Output of a DFT surrogate for known or invented materials (not calculations)

ML-r2SCAN run on Cu, isolated Sb solute atom finished: heat of solution with respect to the pure elemental solute = 0.85 eV
ML-r2SCAN+rVV10 run on cubic CdTe(110) covered by mullite-type Bi2Al4O9(100), coincidence cell 2 (remark: this method failed a lab check) finished: separation work = 0.30 J/m²
an ML model of an optimally tuned hybrid with spin-orbit coupling run on CaMgZrSe4 [Pm] finished: predicted energy band gap = 1.36 eV
ML-HSE06 run on YAgW2O8 [P-1] finished: predicted energy band gap = 3.39 eV
ML-r2SCAN run on La2InSn2Pd (100) [P2_1] finished: work function = 3.29 eV
ML-r2SCAN+rVV10 with HSE06 band edges run on rock-salt LiF(100)/monoclinic BiSe2(100) heterojunction finished: valence band offset E_v(LiF) − E_v(BiSe2) = -4.33 eV
ML-r2SCAN+rVV10 run on CuHgBr4 [P2_1/c] finished: ΔE_f = -0.46 eV per atom
ML-r2SCAN run on Nb3RePtN3 [I-42m] finished: G-modulus = 136 GPa
ML-RPBE run on NaZr4N5 (010) [Immm] finished: ΔE_OH* (RPBE) = -1.16 eV
ML-PBEsol run on V4FeB4 [C2/m] finished: resistivity ρ at 300 K = 21.3 μΩ cm
ML-r2SCAN run on Dy5Al2FeO12 (100) [P-1] finished: surface energy γ = 1.49 J/m²
ML-r2SCAN run on BaSr3CaSe4O14 [Pc] finished: predicted energy band gap = 4.52 eV
ML-r2SCAN run on HfIrAg (110) [Imma] finished: surface energy γ = 1.58 J/m²
ML-r2SCAN run on HfTi3Si2Os2 (0001) [P312] finished: work function = 3.52 eV
ML-HSE06 run on ScBr3 (041) [Cmcm], from the bulk band edges finished: IP = 7.65 eV
ML-r2SCAN+U run on Sr2ZnO3 (001) [Immm] finished: IP = 3.27 eV
ML-r2SCAN+rVV10 run on monoclinic ZrS3(001) covered by tetragonal CdZnTe2(100) [zincblende (110)] (remark: this method failed a lab check) finished: separation work = 0.21 J/m²
ML-r2SCAN run on AuGa6Sn [P4/mmm] finished: ΔE_f = 0.08 eV per atom
ML-r2SCAN+rVV10 run on amorphous Ga50Se33Te17 (remark: a learned potential made the glass) finished: formation energy E_f = -0.46 eV per atom
ML-HSE06 run on GaSnCl3 [R-3] finished: predicted energy band gap = 3.71 eV
ML-r2SCAN run on AlTi2N3 (110) [Cmcm] finished: E_ads(H) from r2SCAN = -0.56 eV
ML-r2SCAN run on Ca2ZrO4 [Pbam] finished: bulk modulus = 133 GPa
ML-r2SCAN+rVV10 run on amorphous aluminum hafnium lanthanum oxide (Hf/(Al+Hf+La) = 0.07, La/(Al+Hf+La) = 0.02) (remark: a learned potential made the glass) finished: density (d) = 3.86 g/cm³
ML-r2SCAN+rVV10 run on amorphous Ti–Te–Se (14 at.% Ti, 60 at.% Te and 26 at.% Se) (remark: a learned potential made the glass) finished: Young's modulus E = 21.5 GPa